SrS2F10 (space group C2/c)
functional: ML-r2SCAN+rVV10
widest gap in the phonon density of states: 64 cm-1

GaH4N3Ba (space group Pnma)
functional: ML-r2SCAN+rVV10
widest gap in the phonon density of states: 2143 cm-1

Bi2Ru (space group Cmce)
functional: ML-r2SCAN
widest gap in the phonon density of states: 3 cm-1

VNbSrO6 (space group P2_12_12)
functional: ML-r2SCAN+U
widest gap in the phonon density of states: 49 cm-1

SnCrO4 (space group P2_1/c)
functional: ML-r2SCAN+U
widest gap in the phonon density of states: 17 cm-1

Ti6TlTe8 (space group Im-3m)
functional: ML-r2SCAN+rVV10
widest gap in the phonon density of states: 13 cm-1

CoCu3S4 (space group P-43m)
functional: ML-r2SCAN
widest gap in the phonon density of states: 56 cm-1

MnZrTm2S9 (space group Pca2_1)
functional: ML-r2SCAN+rVV10
widest gap in the phonon density of states: 56 cm-1